# ML estimates for real and hypothetical materials

1. CuZn2 (Fm-3m): ML-r2SCAN intrinsic resistivity at 300 K 4.9 uOhm cm
2. largely disordered AlHf deposited on amorphous HfSiO4: ML-r2SCAN (remark: a learned potential made the glass) unrelaxed W_sep 2.42 J/m^2
3. Zn5Fe5Ag3 (Pmn21): ML-r2SCAN G 37.9 GPa
4. ruthenium nickel gallium nitride (Ru6NiGaN2) (Fm-3m): ML-r2SCAN formation energy per atom 0.01 eV per atom